Rough figures, taken from calculations and perturbed at random.

For a tellurium divacancy (V(Te)–V(Te)) in zinc-blende ZnTe (remark: v_Te–v_Te can rearrange into a lower defect; v_Te can rearrange into a lower defect), the approximate DFT-r2SCAN binding energy (positive if they attract) (v_Te(0) + v_Te(0) → v_Te–v_Te(0)) is about 0.3 eV.
In approximate DFT-HSE06, the binding energy (positive if they attract) (Fermi level at the valence band's top) associated with C on Ga's site next to Cd on Ga's site in wurtzite GaN (P63mc) is 1.3 eV.
For the transition level above valence band (+6/+5) for S replacing O next to a F interstitial (S(O)–Fᵢ) in m-HfO₂ (remark: S_O–F_i(+6) can rearrange into a lower defect; S_O–F_i(+6) may not be converged; S_O–F_i(+5) can rearrange into a lower defect; the host may rearrange around S_O–F_i(+5); S_O–F_i(+5) may not be converged; S_O–F_i can rearrange into a lower defect), the approximate DFT-r2SCAN value is -0.60 eV.
At the approximate r2SCAN+rVV10 level, the work of separation for CuAu(101)/V-terminated aluminium diboride-type VB₂(0001) is about 3.87 J/m².
Estimated binding energy (positive if they attract) (Fermi level at the conduction band's bottom) for Si replacing Y next to Si replacing Y (Si(Y)–Si(Y)) in cubic Y₂O₃ (remark: the host may rearrange around Si_Y–Si_Y(-2); some electrons of Si_Y(-2) may be the host's own) (approximate DFT-HSE06): 0.43 eV.
